Machine-learning estimates, not calculations

estimated r2SCAN+rVV10 gives a PdCoO2(0001)/CaZn2P2(10-11) junction (remark: this method failed a lab check: work of separation) a W_sep of 2.8 J m⁻².

estimated r2SCAN+rVV10 gives a CoPt(101)/CaAg(010) junction a W_sep of 2.7 J m⁻².

estimated r2SCAN+rVV10 predicts that a Ta2C(0001)/LaRh2(111) junction has a W_sep of 3.5 J m⁻².

estimated r2SCAN+rVV10 gives a MoSi2(001)/SiTe2(0001) junction a W_sep of 1.1 J m⁻².

estimated r2SCAN+rVV10 gives a Ti3O(10-11)/LaNi2(110) junction a W_sep of 3.4 J m⁻².

estimated r2SCAN+rVV10 predicts that a hexagonal La(0001)/PrB6(111) junction has a W_sep of 2.2 J m⁻².

estimated r2SCAN+rVV10 predicts that a TiSi2(111) (Fddd)/BaZnF4(110) junction (remark: this method failed a lab check: work of separation) has a W_sep of 0.7 J m⁻².

estimated r2SCAN+rVV10 gives a LiGa(111)/Sr(0001) junction a W_sep of 1.2 J m⁻².

estimated r2SCAN+rVV10 predicts that P-62m TaN(10-11) on Cmcm ZrSi(010) has a W_sep of 3 J m⁻².

estimated r2SCAN+rVV10 predicts that a V(100)/YCu5(10-10) junction has a W_sep of 3.3 J m⁻².

estimated r2SCAN+rVV10 predicts that Cu(111) bonded to B-terminated MoB2(0001) (remark: this method has passed no lab check, and failed one on pairs that react) has a W_sep of 3.2 J m⁻².

estimated r2SCAN+rVV10 gives a Co2FeAl(110)/Ti3AlC(100) junction a W_sep of 3.9 J m⁻².